Surrogate-model predictions (not first-principles results):

ML-r²SCAN+rVV10 predicts that amorphous Co84Si16 oxide (remark: a learned potential made the glass) has an elastic modulus (E) of 96 GPa.